Surrogate-model predictions for real and hypothetical materials (not calculations).

a-Sm<sub>2</sub>Sr<sub>2</sub>O<sub>5</sub> deposited on 4H-SiC was studied in ML-r2SCAN with hybrid band edges (remark: a learned potential made the glass; this method failed a lab check; 4f levels left out), where its electron barrier equals -0.51 eV. Within ML-r2SCAN with hybrid band edges, a-Ti<sub>0.6</sub>Al<sub>0.4</sub>O<sub>1.1</sub>N<sub>0.47</sub> deposited on GaN (remark: a learned potential made the glass; this method failed a lab check) is found to have an electron barrier of 0.53 eV. amorphous Ta0.8Nb0.2O2.5 on GaN was studied in ML-r2SCAN with hybrid band edges (remark: a learned potential made the glass; this method failed a lab check), where its electron barrier equals 1.06 eV. Within ML-r2SCAN with hybrid band edges, a-SrO deposited on Si<sub>3</sub>Ge (remark: a learned potential made the glass; this method failed a lab check) is found to have an electron barrier of 0.94 eV. a-Ti<sub>0.9</sub>Y<sub>0.1</sub>O<sub>1.95</sub> deposited on 4H-SiC was studied in ML-r2SCAN with hybrid band edges (remark: a learned potential made the glass; this method failed a lab check), where its electron barrier equals -0.43 eV. Within ML-r2SCAN with hybrid band edges, amorphous Pr0.6Nd0.4O1.09N0.27 on GaN (remark: a learned potential made the glass; this method failed a lab check; 4f levels left out) is found to have an electron barrier of 0.77 eV. a-Ta<sub>0.6</sub>Ti<sub>0.4</sub>O<sub>2.3</sub> deposited on GaN was studied in ML-r2SCAN with hybrid band edges (remark: a learned potential made the glass; this method failed a lab check), where its electron barrier equals 0.97 eV. Within ML-r2SCAN with hybrid band edges, a-PrLuO<sub>3</sub> deposited on GaN (remark: a learned potential made the glass; this method failed a lab check; 4f levels left out) is found to have an electron barrier of 1.44 eV. Within ML-r2SCAN with hybrid band edges, a-La<sub>0.6</sub>Hf<sub>0.4</sub>O<sub>1.7</sub> deposited on Si<sub>3</sub>Ge (remark: a learned potential made the glass; this method failed a lab check) is found to have an electron barrier of 2.10 eV. Within ML-r2SCAN with hybrid band edges, a-NPO<sub>4</sub> deposited on 4H-SiC (remark: a learned potential made the glass; this method failed a lab check) is found to have an electron barrier of 2.99 eV. a-B<sub>0.6</sub>Ti<sub>0.4</sub>O<sub>1.7</sub> deposited on 4H-SiC was studied in ML-r2SCAN with hybrid band edges (remark: a learned potential made the glass; this method failed a lab check), where its electron barrier equals 0.54 eV. Within ML-r2SCAN with hybrid band edges, a-Al<sub>0.8</sub>B<sub>0.2</sub>O<sub>1.5</sub> deposited on 4H-SiC (remark: a learned potential made the glass; this method failed a lab check) is found to have an electron barrier of 1.31 eV. a-Al<sub>0.5</sub>P<sub>0.5</sub>O<sub>1.22</sub>N<sub>0.52</sub> deposited on 4H-SiC was studied in ML-r2SCAN with hybrid band edges (remark: a learned potential made the glass; this method failed a lab check), where its electron barrier equals 2.28 eV. a-Ga<sub>0.8</sub>Si<sub>0.2</sub>O<sub>1.6</sub> deposited on 4H-SiC was studied in ML-r2SCAN with hybrid band edges (remark: a learned potential made the glass; this method failed a lab check), where its electron barrier equals -0.46 eV. a-Sn<sub>0.9</sub>Zr<sub>0.1</sub>O<sub>2</sub> deposited on GaN was studied in ML-r2SCAN with hybrid band edges (remark: a learned potential made the glass; this method failed a lab check), where its electron barrier equals -0.98 eV. Within ML-r2SCAN with hybrid band edges, amorphous P0.7Be0.3O1.35 on SiGe (remark: a learned potential made the glass; this method failed a lab check) is found to have an electron barrier of 4.03 eV.